an ML model of a dielectric-dependent hybrid with spin–orbit coupling gives the interface of Bi₀.₅Y₀.₅ScO₃ with Ba₀.₅Ca₀.₅Zr₀.₂₅Hf₀.₇₅O₃, pseudomorphic on NdScO₃(001) (remark: this method failed a lab check) an electron barrier from the first layer into the second layer of 0.29 eV.

an ML model of a dielectric-dependent hybrid with spin–orbit coupling predicts that the interface of BaGeO₃ with PbZrO₃, pseudomorphic on Ca₀.₅Pb₀.₅Zr₀.₅Sn₀.₅O₃(001) (remark: this method failed a lab check) has an electron barrier from the first layer into the second layer of 2.36 eV.

an ML model of a dielectric-dependent hybrid with spin–orbit coupling gives the interface of KSbO₃ with BaTiO₃, pseudomorphic on PbZr₀.₅Hf₀.₅O₃(001) (remark: this method failed a lab check) an electron barrier from the first layer into the second layer of 2.13 eV.

an ML model of a dielectric-dependent hybrid with spin–orbit coupling gives NaSbO3/Ba0.5Ca0.5HfO3 on CaTiO3(001) (remark: this method failed a lab check) an electron barrier from the first layer into the second layer of 2.69 eV.

an ML model of a dielectric-dependent hybrid with spin–orbit coupling predicts that the interface of AgTaO₃ with PbZrO₃, pseudomorphic on Sr₀.₅Pb₀.₅HfO₃(001) (remark: this method failed a lab check) has an electron barrier from the first layer into the second layer of 0.52 eV.

an ML model of a dielectric-dependent hybrid with spin–orbit coupling predicts that YAl0.5In0.5O3/LaAl0.75In0.25O3 on BaHf0.25Ti0.75O3(001) (remark: this method failed a lab check) has an electron barrier from the first layer into the second layer of 0.26 eV.

an ML model of a dielectric-dependent hybrid with spin–orbit coupling gives the interface of KSb₀.₅Nb₀.₅O₃ with Pb₀.₅Sr₀.₅HfO₃, pseudomorphic on LaScO₃(001) (remark: this method failed a lab check) an electron barrier from the first layer into the second layer of 1.06 eV.

an ML model of a dielectric-dependent hybrid with spin–orbit coupling gives SrSnO3/BaZrO3 on SrZrO3(001) (remark: this method failed a lab check) an electron barrier from the first layer into the second layer of 1.51 eV.

an ML model of a dielectric-dependent hybrid with spin–orbit coupling predicts that K0.5Ag0.5NbO3/Ba0.5Pb0.5TiO3 on SrZr0.75Hf0.25O3(001) (remark: this method failed a lab check) has an electron barrier from the first layer into the second layer of 0.25 eV.

an ML model of a dielectric-dependent hybrid with spin–orbit coupling gives the interface of PbTi₀.₂₅Zr₀.₇₅O₃ with SrSnO₃, pseudomorphic on SrTiO₃(001) (remark: this method failed a lab check) an electron barrier from the first layer into the second layer of -0.07 eV.

an ML model of a dielectric-dependent hybrid with spin–orbit coupling predicts that KTaO3/PbSn0.5Ti0.5O3 on YGa0.25Lu0.75O3(001) (remark: this method failed a lab check) has an electron barrier from the first layer into the second layer of 0.26 eV.

an ML model of a dielectric-dependent hybrid with spin–orbit coupling predicts that Ba0.5Pb0.5Hf0.25Sn0.75O3/SrHfO3 on LaScO3(001) (remark: this method failed a lab check) has an electron barrier from the first layer into the second layer of 1.65 eV.